However they are worded, all statements below give machine-learned estimates of the named method's results, not calculations or measurements. Some random noise has been added.

In the case of Pd at an interstitial site at the interface that Ge(110) forms with ZrGe₂ (C49) (remark: an idealized interface), the bulk-to-interface segregation energy from ML-r2SCAN meta-GGA is about -1.7 eV.
The solute segregation energy (energy with the dopant at its preferred interface site less that with it in the semiconductor) obtained with ML-r2SCAN meta-GGA for a single In atom replacing Si placed at the VGe₂-on-Si(111) interface (remark: an idealized interface) is -1.6 eV.
For Pd at an interstitial site where W (bcc) meets Ge(110) (remark: an idealized interface), we find the ML-r2SCAN meta-GGA interfacial segregation energy (energy at the preferred interface site, taking the semiconductor interior as zero) to be about -1.5 eV.
ML-r2SCAN meta-GGA segregation energy for an extra vanadium atom between lattice sites at the interface between Zr₅Ge₃ and SiGe(001) (remark: an idealized interface): about -1.77 eV.
As for B at a site normally held by Si at the interface that SiGe(001) forms with Sr (fcc) (remark: an idealized interface), the segregation energy per atom (most stable interface position minus a position inside the semiconductor) with ML-r2SCAN meta-GGA comes out at about -0.47 eV.
At the ML-r2SCAN meta-GGA level, the segregation energy (negative when the best interface site is more stable than a site inside the semiconductor) for the B_Si substitutional defect sitting between the TaNi₂Ga (relaxed from COD 1522471) film and the Si(110) surface (remark: an idealized interface) is -0.6 eV.
Note that the ML-r2SCAN meta-GGA segregation energy (best interface site versus semiconductor bulk, negative values favour pile-up) for Sn occupying one Si site where SrSi meets Si(110) (remark: an idealized interface) is about -0.59 eV.
Note on an extra Ag atom between lattice sites at an interface site in the HfIr₃ (relaxed from COD 1522740)/SiGe(110) stack (remark: an idealized interface): dopant segregation energy (positive if the dopant prefers the semiconductor interior to every interface site) with ML-r2SCAN meta-GGA is -1.5 eV.
The short answer is that the ML-r2SCAN meta-GGA best-site segregation energy for interstitial S at the boundary between Si(110) and a film of Pt₃In (remark: an idealized interface) is about -1.7 eV.
System: the Al interstitial at the Ge(110) face beneath a layer of Yb (fcc) (remark: an idealized interface); functional: ML-r2SCAN meta-GGA; solute segregation energy (energy with the dopant at its preferred interface site less that with it in the semiconductor): -3.21 eV.
At the ML-r2SCAN meta-GGA level, the segregation energy for the Sn_Ge substitutional defect where Hf meets Ge(110) (remark: an idealized interface) is 0.0 eV.
Question: For an interface between Zr₂Cu (relaxed from COD 1524981) and Si(001) containing As on a host lattice site (remark: an idealized interface), what is the interfacial segregation energy (energy at the preferred interface site, taking the semiconductor interior as zero) in ML-r2SCAN meta-GGA? Answer: about -1.11 eV.
Based on ML-r2SCAN meta-GGA, the minimum segregation energy (interface minus semiconductor interior, at the most favourable site) for an extra S atom between lattice sites at the interface of VIr₃ on SiGe(110) (remark: an idealized interface) is estimated at -2.1 eV.
If you need the energy of segregation (dopant at the optimal interface site minus dopant in the semiconductor) for interstitial Ta at an interface site in the a-Tb₂O₃/Si(001) stack (remark: an idealized interface; a learned potential made the glass), ML-r2SCAN meta-GGA gives -5.6 eV.
